Estimated by a model fitted to DFT

formula, symmetry, system, theory, result
4H-SiC, -, single I atom replacing C and the B_C substitutional defect side by side, ML-predicted HSE06, binding energy for B_C(-1) + I_C(+3) → B_C–I_C(+2) 1.45 eV
monoclinic HfO2, P21/c, one Cu atom in place of a host Hf atom paired with a single Nb atom replacing Hf at nearest-neighbour distance, ML-estimated HSE06, pair binding energy (Cu_Hf(-3) + Nb_Hf(-1) → Cu_Hf–Nb_Hf(-4)) -0.41 eV